Estimated by a model fitted to DFT

Calculations on a film of Ti3Al (20-21) on ZnSe (110) with surrogate r²SCAN+rVV10 (remark: this method failed a lab check: work of separation) yield a W_sep of 2.1 J/m2.
With surrogate r²SCAN+rVV10, we obtain for Pm-3m PaIr3(100) on P63/mmc Hf3Al3C5(0001) a W_sep of 4.67 J/m2.
With surrogate r²SCAN+rVV10, we obtain for a film of Ru (0001) on ZrRh3 (100) a W_sep of 4.78 J/m2.
With surrogate r²SCAN+rVV10, we obtain for a film of TaGe2 (10-11) on Hf (10-10) a W_sep of 3.82 J/m2.
With surrogate r²SCAN+rVV10, we obtain for Pm-3m RuAl(111) on Fm-3m CaSe(100) (remark: this method failed a lab check: work of separation) a W_sep of 1.48 J/m2.
With surrogate r²SCAN+rVV10, we obtain for a film of SrNb4O6 (001) on Nb (100) a W_sep of 2.25 J/m2.
Calculations on a film of Ag (111) on ZrB12 (111) with surrogate r²SCAN+rVV10 yield a W_sep of 2.46 J/m2.
Calculations on a film of Pt (111) on IrGe (001) with surrogate r²SCAN+rVV10 yield a W_sep of 3.32 J/m2.
With surrogate r²SCAN+rVV10, we obtain for a film of V2O5 (001) on Si2CN4 (100) a W_sep of 0.49 J/m2.
With surrogate r²SCAN+rVV10, we obtain for a film of YCu5 (10-10) on In (110) a W_sep of 2.01 J/m2.
With surrogate r²SCAN+rVV10, we obtain for a film of Nb5B6 (010) on bcc W (110) a W_sep of 5.07 J/m2.
With surrogate r²SCAN+rVV10, we obtain for a film of NbSb2 (20-1) on HoMg (100) a W_sep of 2.57 J/m2.
With surrogate r²SCAN+rVV10, we obtain for a film of Nb2Se (100) on Cr3C (010) a W_sep of 3.52 J/m2.
Calculations on a film of LaNi2 (100) on AlGaAs2 (001) [zincblende (100)] with surrogate r²SCAN+rVV10 (remark: this method failed a lab check: work of separation) yield a W_sep of 2.42 J/m2.
Calculations on Pm-3m LiTl(111) on P-3m1 Ba5Nb4O15(0001) with surrogate r²SCAN+rVV10 (remark: this method failed a lab check: work of separation) yield a W_sep of 1.42 J/m2.
Calculations on a film of ZrGe2 (021) on InGaZnO4 (11-20) with surrogate r²SCAN+rVV10 (remark: this method failed a lab check: work of separation) yield a W_sep of 1.05 J/m2.
With surrogate r²SCAN+rVV10, we obtain for Ir (111) on top of Ti-terminated TiB2 (0001) (aluminium diboride structure) (remark: this method has passed no lab check, and failed one on pairs that react) a W_sep of 6.51 J/m2.
With surrogate r²SCAN+rVV10, we obtain for a film of V3Sn (100) on SrNbO3 (010) a W_sep of 2.67 J/m2.
With surrogate r²SCAN+rVV10, we obtain for a film of ScSb (100) on Li3TaO4 (001) (remark: this method failed a lab check: work of separation) a W_sep of 1.09 J/m2.
Calculations on P63/mmc CuS(0001) on Fm-3m Rh(110) with surrogate r²SCAN+rVV10 yield a W_sep of 2.75 J/m2.
With surrogate r²SCAN+rVV10, we obtain for a film of MgF2 (110) on Ge (100) a W_sep of 0.55 J/m2.
With surrogate r²SCAN+rVV10, we obtain for P63/mmc Tm(0001) on Pm-3m TiTc(100) a W_sep of 4.03 J/m2.
Calculations on a film of In (101) on Sr3As4 (010) with surrogate r²SCAN+rVV10 (remark: this method failed a lab check: work of separation) yield a W_sep of 0.75 J/m2.
With surrogate r²SCAN+rVV10, we obtain for a film of CaZrO3 (100) on ZrOS (110) a W_sep of 1.97 J/m2.